Surrogate-model predictions

| Compound | Symmetry | Case | Theory | Remark | Result |
|---|---|---|---|---|---|
| wurtzite AlN | P63mc | Si on Al's site next to interstitial Cr | ML-estimated HSE06 | - | pairing energy for E$_F$ = E$_v$ + E$_g$/2 (isolated defects minus complex) -0.48 eV |
| monoclinic ZrO$_2$ | - | S–Te complex ($\mathrm{S_{O}}$–$\mathrm{Te_{O}}$) | ML-HSE06 | - | pairing energy for $\mathrm{S_{O}}^{2+}$ + $\mathrm{Te_{O}}^{0}$ ⇌ ($\mathrm{S_{O}}$–$\mathrm{Te_{O}}$)$^{2+}$ (isolated defects minus complex) 1.4 eV |
| α-quartz SiO2 | P3221 | P on Si's site next to Si on O's site | ML-predicted HSE06 | - | pairing energy for neutral defects (isolated defects minus complex) 4 eV |
| zincblende ZnTe | F-43m, no. 216 | Zn-vacancy-assisted migration of Zn-site Si, charge state 0 | surrogate r2SCAN | - | migration barrier 1.8 eV |
| 3C-SiC | F-43m, no. 216 | Si-vacancy-assisted migration of Si-site N, charge state 0 | surrogate r2SCAN | - | migration barrier 6.18 eV |
| hexagonal La$_2$O$_3$ | P-3m1, no. 164 | N–Na complex ($\mathrm{N_{O}}$–$\mathrm{Na_{i}}$) | ML-estimated HSE06 | shallow levels aren't counted | charge-state transition level (3+/1+) referenced to the VBM 1.81 eV |
| HfSiO4 | I41/amd | B on Si's site next to interstitial Fe | estimated HSE06 | shallow levels aren't counted | charge-state transition level (1+/0) referenced to the VBM 3.61 eV |
| zincblende ZnS | F-43m, no. 216 | migration of the Ti interstitial, charge state +1 | ML-estimated r2SCAN | - | migration barrier 1.32 eV |
| ferroelectric orthorhombic HfO$_2$ | - | As–Nb complex ($\mathrm{As_{O}}$–$\mathrm{Nb_{Hf}}$) | estimated HSE06 | - | pairing energy for $\mathrm{As_{O}}^{1+}$ + $\mathrm{Nb_{Hf}}^{1+}$ ⇌ ($\mathrm{As_{O}}$–$\mathrm{Nb_{Hf}}$)$^{2+}$ (isolated defects minus complex) 0.53 eV |
| hexagonal BN | - | vacancy–Li complex ($\mathrm{V_{N}}$–$\mathrm{Li_{i}}$) | surrogate HSE06 | shallow levels aren't counted | acceptor ionization energy (0/1-) 5.26 eV |
| rhombohedral YOF | R-3m, no. 166 | migration of the Si interstitial, charge state +4 | surrogate r2SCAN | - | migration barrier 2.17 eV |
| alpha-Al$_2$O$_3$ | R-3c, no. 167 | Mn–Zn complex ($\mathrm{Mn_{Al}}$–$\mathrm{Zn_{Al}}$) | estimated HSE06 | - | pairing energy for p-type limit, E$_F$ = E$_v$ (isolated defects minus complex) -0.16 eV |